Estimates, from a fitted model

For each compound: ML-estimated in-plane lattice constant [nm]; ML-estimated formation enthalpy per atom [eV/at.]
RhPdNiAg (Fm-3m) | 0.3684, 0.05
MgPtLa (P-62m) | 0.749, -0.88
AuCoNiPtO (Fm-3m) | 0.3815, -0.43